| crystal | space group | functional | result |
|---|---|---|---|
| Hf–BP(001) interface | - | ML-r2SCAN | interfacial energy per unit area (γ_int) -0.08 J m⁻² |
| BeS2Zn | C2 | ML-HSEsol | ε∞ 5.11 |
| O12Sb5Y(0001) surface | R-3m | ML-r2SCAN+rVV10 | ionization potential (IP) 6.34 eV |
| Cr3Si–β-Ga2O3(100) interface | - | ML-r2SCAN | interfacial energy per unit area (γ_int) 1.82 J m⁻² |